Surrogate-model predictions for materials that may not exist:

We ran ML-r²SCAN+rVV10 on amorphous Ge68Ba32 oxynitride with 16% N (remark: a learned potential made the glass) and found that its Young's modulus (Y) is 57 GPa.
We ran ML-r²SCAN+rVV10 on the (0001) surface of Au3P (P63/mmc) and found that its work function φ is 5.2 eV.
We ran ML-r²SCAN+rVV10 with HSE06 band edges on cubic magnesium aluminate (111) on top of hexagonal boron nitride (0001) and found that its VBO (MgAl2O4 − BN) is 1.0 eV.
When Cu2CdGe3S8 (C2) (T = 300 K) is calculated with ML-r2SCAN, the isotopically pure lattice thermal conductivity is 4 W/m-K.
When Hf2N2S (Immm) is calculated with ML-r2SCAN, the average electron effective mass is 0.6 m₀.
When Tl3Pt on amorphous Al2O3 is calculated with ML-r2SCAN (remark: a learned potential made the glass; this method failed a lab check), the gate electrode EWF is 3.8 eV.
When the In0.1875Ga0.8125As0.8125Sb0.1875/AlAsP (P content 18.75%) interface, (001) orientation, at the in-plane lattice constant of GaAs is calculated with ML-HSE06+SOC (remark: this method failed a lab check), the CBO (AlAs0.8125P0.1875 − In0.1875Ga0.8125As0.8125Sb0.1875) is 0.1 eV.
We ran ML-HSE06 on Rb2AgF3 (C2/c) and found that its estimated VBM–CBM gap is 4.1 eV.
When a rhombohedral bismuth(0001)/tetragonal magnesium fluoride (100) Schottky contact is calculated with ML-r²SCAN+rVV10 with HSE06 band edges (remark: this method failed a lab check), the electron barrier height is 2.2 eV.
When UO2(ClO3)2 (P21/c) is calculated with ML-HSE06, the optical permittivity ε_opt is 2.8.
We ran ML-r2SCAN on Ba2NiIr (P63/mmc) and found that its intraband plasma energy at the r2SCAN level is 2.4 eV.
When the (102) surface of Ni5BeSi2 (P4/nmm) is calculated with ML-r2SCAN, the work function φ is 4.9 eV.
When PbCuPO4 (P-1) is calculated with ML-r2SCAN, the static dielectric constant κ is 12.
We ran ML-r²SCAN+rVV10 on monoclinic Cu2SiSe3(010) with a tetragonal ruthenium dioxide (110) overlayer (remark: this method failed a lab check) and found that its work of separation is 1.4 J/m2.
When Zn3Ga2Fe21 (P3m1) is calculated with ML-r2SCAN, the estimated VBM–CBM gap is 0.0 eV.
We ran ML-r2SCAN on the (001) surface of FeGa2N3 (P-4m2) and found that its valence band maximum below the vacuum level is 5.3 eV.